Estimates, from a fitted model

Columns: ML-estimated bulk modulus B [gigapascals]; ML-estimated thermal conductivity [W/(m K)]; ML-estimated formation enthalpy [eV/atom]; ML-estimated Debye temperature [K]
Fe1.75Mg0.25SiO4 (Fd-3m) = 201 4.11 -2.3 633
MoIrC2 = 324 24.8 -0.04 455
AlBrO = 36.7 5.6 -2.5 321
Ba0.92Ni4Sb7.46Si4.54 = 87 12.2 -0.29 302
Ge4S3Se2 = 24.4 1.57 -0.34 209
RbZn3PS3Se3 = 29.5 0.91 -0.8 220
Cl2O8Se = 13.2 1.69 -0.20 212
IO3Y = 79 2.11 -2.2 309
Ni0.19Mg2.81Sn = 47.0 16.9 -0.22 325
Br6CaGe = 14.6 0.76 -1.3 150
Nb0.33Ta0.67Se2 = 48.0 4.87 -0.9 206
BaMgN4Ti2 (P4mm) = 118 5.7 -1.4 475
Al6Ge = 78 87 -0.02 381
N3V4 = 265 21.0 -1.1 708
HfWO4 (Pnna) = 217 5.2 -2.9 439
Nb3.89Ge0.11 (Pm-3n) = 185 21.9 -0.06 284
ZnI1.9Cl0.1O6 = 24.0 1.18 -0.64 228
Bi6EuLu2Se16W = 43.2 0.62 -0.8 171
AgClI3K3 = 15.7 0.449 -1.5 137
Te3V2 = 51 1.95 -0.50 215
CuMoO2 = 159 7.0 -1.4 370
AsO4V = 59 3.31 -1.9 436
Br3CaRb = 17.7 0.85 -2.3 161
Fe0.54Cu0.46 = 139 77 0.11 374